Output of a DFT surrogate for materials that may not exist

ML-r2SCAN run on Ba3InAlSn2 in P222 finished: shear modulus = 19.5 GPa
ML-r2SCAN run on Ti2Cu3/β-Ga2O3 (001) metal-semiconductor junction finished: interface energy = -2.49 J/m²
ML-HSE06 run on Ba2CaO3 in P-3m1, trigonal, (21-32) facet, from the bulk band edges finished: ionization potential = 3.89 eV
ML-r2SCAN+rVV10 run on LiPd (10-10) (P-6m2)/ZnSe (110) (F-43m) (remark: this method failed a lab check) finished: work of separation = 1.41 J/m²
ML-r2SCAN+rVV10 run on C10H18N2O3 in P21, monoclinic finished: hole mass = 10.8 m_e
an ML model of a learned potential run on glassy Si0.55Al0.31Ti0.14O1.845 finished: density = 2.46 g/cm³
an ML model of a learned potential run on amorphous Si64Al36 oxide finished: density = 2.36 g/cm³
ML-r2SCAN+rVV10 run on GaS monolayer on a NiSi2 (111) electrode finished: unrelaxed work of separation = 0.30 J/m²
ML-r2SCAN+rVV10 with HSE06 band edges run on PdSe2 monolayer on a Cu (111) electrode (remark: this method failed a lab check) finished: electron barrier = 0.91 eV
ML-r2SCAN run on CdZr2O5 in P21212 (remark: without LO-TO splitting) finished: highest zone-center phonon = 755 cm-1
ML-r2SCAN run on Al2In3GaF12 in Cc, monoclinic finished: electron effective mass = 1.25 m_e
ML-r2SCAN run on Ba2MgSi2O7 in C2/c finished: hole mass = 5.2 m_e